## MgZnNiO3 [R-3m]
ML-r2SCAN meta-GGA results
remark: without LO-TO splitting
highest optical phonon frequency at Γ: 582 cm-1

## Cu2InAlSeS3 [Cmcm]
ML-r2SCAN+rVV10 results
heat of formation: -0.7 eV per atom

## amorphous Si78La19Zr3 oxide
ML-r2SCAN with HSE06's shift results
remark: a learned potential made the glass; this method failed a lab check
estimated Tauc-plot optical bandgap: 6.4 eV

## interface of In₀.₆₈₇₅Ga₀.₃₁₂₅As with In₀.₃₁₂₅Ga₀.₆₈₇₅As grown on InP(001)
ML-HSE06 with spin–orbit coupling results
remark: this method failed a lab check
CBO (In₀.₃₁₂₅Ga₀.₆₈₇₅As − In₀.₆₈₇₅Ga₀.₃₁₂₅As): 0.1 eV

## P-6m2 WC(10-10) on Pnnm InS(101)
ML-r2SCAN+rVV10 with HSE06 band edges results
remark: this method failed a lab check
φ_Bn: 0.8 eV

## FeRh₄ [I4/m, tetragonal]
ML-DFT (PBEsol) results
bulk resistivity at room temperature: 30 micro-ohm cm

## CdCsTe₂ [P2₁/c, monoclinic]
ML-r2SCAN+rVV10 results
compression modulus: 17 GPa

## Cs2MnI4 [Pnma]
ML-r2SCAN+U results
hole effective mass m_h*: 2.8 m_0